Output of a DFT surrogate:

Within ML-r²SCAN + SOC, Rb<sub>2</sub>AgAsS<sub>4</sub> (space group #14) is found to have a valence-band spin splitting Δ<sub>v</sub> of 0.00 meV.
Within ML-r²SCAN+rVV10, Mg<sub>4</sub>SbNTe (space group #63) is found to have an estimated SOC-corrected band gap of 1.14 eV.
Within ML-DFT (r2SCAN), GaCrSe<sub>3</sub> (space group #62) is found to have a linear pressure coefficient of E<sub>g</sub> of -5 meV/GPa.
Within ML-r²SCAN + SOC, CsCdIBr<sub>2</sub> (space group #123) is found to have a r2SCAN-calculated gap including spin-orbit effects of 0.81 eV.
Within ML-DD-r²SCANH, MgZrN2 (space group I-42d) is found to have a DD-r²SCANH direct–fundamental gap difference E<sub>g</sub>,dir − E<sub>g</sub> of 0.131 eV.
Sr<sub>2</sub>ZnGe<sub>2</sub> (space group #12) was studied in ML-DFT (r2SCAN), where its single-crystal elastic constant C44 equals 39.8 GPa.
GaCo<sub>5</sub> (space group #191) was studied in ML-DFT (r2SCAN), where its visible transmittance T<sub>vis</sub> at a film thickness of 10 nm equals 22.7 %.
Within ML-DFT (r2SCAN), Ti2GaGe2 (space group P4/mbm) is found to have a minimum unscreened plasma frequency of 2.58 eV.